{"compound": "MgZnNiO3", "space_group": "C2/c, monoclinic", "method": "ML-r2SCAN+rVV10", "electron effective mass [m0]": 0.4}
{"compound": "PdSnTe3", "space_group": "C2/m, monoclinic", "method": "ML-r2SCAN+rVV10", "electron effective mass [m0]": 0.4}
{"compound": "Hg3AsSe4Br", "space_group": "P63mc, hexagonal", "method": "ML-r2SCAN+rVV10", "electron effective mass [m0]": 0.3}
{"compound": "BiSb2O6F", "space_group": "Imma", "system": "carriers: electrons", "method": "ML-HSE06 without spin-orbit coupling, over all directions", "electron effective mass [m0]": 0.5}
{"compound": "BaLaCoRuO6", "space_group": "R3, rhombohedral", "method": "ML-HSE06 with spin-orbit coupling where it matters, over all directions", "electron effective mass [m0]": 2.5}
{"compound": "Sr2MgGe2O7", "space_group": "P-421m, tetragonal", "method": "ML-r²SCAN", "electron effective mass [m0]": 0.4}
{"compound": "K6Br4N2O15", "space_group": "Ima2, orthorhombic", "method": "ML-r²SCAN", "electron effective mass [m0]": 3}
{"compound": "CsRbPd3S4", "space_group": "Fmmm, orthorhombic", "method": "ML-r2SCAN+rVV10", "electron effective mass [m0]": 1.3}